Estimates for ideal, clean interfaces

crystal & theory & work of separation per unit area [J/m2] \\
\hline
Co$_{2}$FeAl(100) [Fm$\bar{3}$m] on V$_{2}$B$_{3}$(010) [Cmcm] & ML-estimated r2SCAN+rVV10 & 4.79 \\
SrCaSi(100) [Pnma] on CaSb$_{2}$O$_{6}$(11$\bar{2}$0) [P$\bar{3}$1m] & ML-estimated r2SCAN+rVV10 & 2.06 \\
CoSi$_{2}$(110) [Fm$\bar{3}$m] on CuAl(10$\bar{1}$) [C2/m] & ML-estimated r2SCAN+rVV10 & 2.59 \\
Ni(111) [Fm$\bar{3}$m] on Ti(10$\bar{1}$1) [P6$_{3}$/mmc] & ML-estimated r2SCAN+rVV10 & 5.22 \\